# Predictions of a model fitted to DFT (not calculations)

Crystal, Space group, Case, Method, Remark, Charge-state transition level (0/1-) referenced to the VBM [eV]
monoclinic Dy₂O₃, C2/m, point defect Bi_O, ML-HSE06, further charges may be stable; 4f levels left out, 3.27
orthorhombic InCd₂CuS₄, Pmn2₁, point defect Vac_In, ML-HSE06, further charges may be stable, 0.61
MgCd4S5, I-4, Li on Mg's site, ML-r2SCAN+rVV10 with HSE06 band edges, further charges may be stable, 0.42
monoclinic YSbSe₃, P2₁/m, point defect C_Sb, ML-r2SCAN+rVV10 with HSE06 band edges, further charges may be stable, 0.13